Estimated by a model fitted to DFT

crystal & functional & remark & work of separation [J/m^2] \\
\hline
Ima2 Sr2In2O5(100) on I-42d AgGaSe2(101) & estimated r2SCAN+rVV10 & - & 1.75 \\
P$\bar{3}$m1 MgBe$_{2}$N$_{2}$(10$\bar{1}$1) on top of Immm LiC(011) & estimated r2SCAN+rVV10 & - & 0.67 \\
P21/c MoO2(100) on P63/mmc K3P(10-10) & estimated r2SCAN+rVV10 & this method failed a lab check: work of separation & 0.76 \\
P-4m2 AlInAs2(001) [zincblende (100)] on F-43m CdS(100) & estimated r2SCAN+rVV10 & - & 1.76 \\
Pm-3m MgAu(111) on Fm-3m CeO2(111) & estimated r2SCAN+rVV10 & this method failed a lab check: work of separation & 1.51 \\
P4$_{2}$/mnm CoF$_{2}$(101) on top of Cmc2$_{1}$ Gd$_{3}$GaO$_{6}$(110) & estimated r2SCAN+rVV10 & - & 1.54 \\
Im-3m W(100) on Fm-3m CdF2(110) & estimated r2SCAN+rVV10 & this method failed a lab check: work of separation & 2.36 \\
Cmcm Nb$_{2}$B$_{3}$(010) on top of P6$_{3}$/mcm Zr$_{5}$Ge$_{3}$(10$\bar{1}$0) & estimated r2SCAN+rVV10 & - & 3.98 \\